Machine-learning estimates, not calculations

- Y3Ge4(001) (Cmcm) covered by Ag3Sn(100) (Pmmn): estimated r2SCAN+rVV10 separation work 1.61 J/m²
- MgBr2(0001) (P-3m1) covered by ScVO4(101) (I41/amd): estimated r2SCAN+rVV10 separation work 0.29 J/m²